Machine-learning estimates, not calculations

| formula | symmetry | system | functional | result |
|---|---|---|---|---|
| alpha-quartz SiO2 | P3221 | Br on O's site next to C on O's site | estimated HSE06 hybrid DFT | E<sub>bind</sub> ((Br<sub>O</sub>–C<sub>O</sub>)<sup>+3</sup> formed from Br<sub>O</sub><sup>+1</sup> + C<sub>O</sub><sup>+2</sup>, energy cost of separating the pair) -0.6 eV |
| zirconium orthosilicate (ZrSiO<sub>4</sub>) | I4<sub>1</sub>/amd, tetragonal | nearest-neighbor Al<sub>Zr</sub>–Cl<sub>O</sub> pair | ML-predicted HSE06 hybrid DFT | E<sub>bind</sub> ((Al<sub>Zr</sub>–Cl<sub>O</sub>)<sup>+2</sup> formed from Al<sub>Zr</sub><sup>+1</sup> + Cl<sub>O</sub><sup>+1</sup>, energy cost of separating the pair) 1.06 eV |
| diamond (carbon) | - | nearest-neighbor Ag<sub>C</sub>–Sn<sub>C</sub> pair | surrogate HSE06 hybrid DFT | E<sub>bind</sub> (neutral pair from neutral constituents, energy cost of separating the pair) 3.14 eV |
| CuAu-I ordered InGaAs2 | P-4m2 | Al on In's site next to Be on Ga's site, an ordered alloy | ML-HSE06 hybrid DFT | E<sub>bind</sub> ((Al<sub>In</sub>–Be<sub>Ga</sub>)<sup>-1</sup> formed from Al<sub>In</sub><sup>0</sup> + Be<sub>Ga</sub><sup>-1</sup>, energy cost of separating the pair) -0.06 eV |
| monoclinic zirconium oxide | P2<sub>1</sub>/c, monoclinic | nearest-neighbor Te<sub>O</sub>–H<sub>i</sub> pair | estimated HSE06 hybrid DFT | E<sub>bind</sub> ((Te<sub>O</sub>–H<sub>i</sub>)<sup>+3</sup> formed from Te<sub>O</sub><sup>+2</sup> + H<sub>i</sub><sup>+1</sup>, energy cost of separating the pair) 0.14 eV |
| zinc(II) oxide (ZnO) | - | nearest-neighbor Ca<sub>Zn</sub>–S<sub>O</sub> pair | ML-estimated HSE06 hybrid DFT | E<sub>bind</sub> ((Ca<sub>Zn</sub>–S<sub>O</sub>)<sup>+3</sup> formed from Ca<sub>Zn</sub><sup>0</sup> + S<sub>O</sub><sup>+2</sup> + h⁺, energy cost of separating the pair) 0.14 eV |
| beta-gallia | - | nearest-neighbor Hf<sub>Ga</sub>–Cu<sub>i</sub> pair | estimated HSE06 hybrid DFT | E<sub>bind</sub> ((Hf<sub>Ga</sub>–Cu<sub>i</sub>)<sup>+2</sup> formed from Hf<sub>Ga</sub><sup>+1</sup> + Cu<sub>i</sub><sup>+1</sup>, energy cost of separating the pair) -0.28 eV |
| HfSiO4 | I41/amd | Cu on Si's site next to La on Hf's site | surrogate HSE06 hybrid DFT | E<sub>bind</sub> (neutral pair from neutral constituents, energy cost of separating the pair) 0.75 eV |
| monoclinic hafnium dioxide | P2<sub>1</sub>/c, monoclinic | nearest-neighbor N<sub>i</sub>–N<sub>i</sub> pair | estimated HSE06 hybrid DFT | E<sub>bind</sub> (E<sub>F</sub> at the CBM, energy cost of separating the pair) -1.05 eV |
| aluminum arsenide (AlAs) | - | nearest-neighbor O<sub>As</sub>–Fe<sub>i</sub> pair | ML-HSE06 hybrid DFT | E<sub>bind</sub> (E<sub>F</sub> at the VBM, energy cost of separating the pair) -0.23 eV |
| 4H-silicon carbide | - | nearest-neighbor Au<sub>C</sub>–Ga<sub>C</sub> pair | surrogate HSE06 hybrid DFT | E<sub>bind</sub> (neutral pair from neutral constituents, energy cost of separating the pair) 1.1 eV |
| alpha-aluminium oxide | R-3c, rhombohedral | nearest-neighbor Be<sub>Al</sub>–Mg<sub>Al</sub> pair | ML-HSE06 hybrid DFT | E<sub>bind</sub> ((Be<sub>Al</sub>–Mg<sub>Al</sub>)<sup>-1</sup> formed from Be<sub>Al</sub><sup>0</sup> + Mg<sub>Al</sub><sup>-1</sup>, energy cost of separating the pair) 0.22 eV |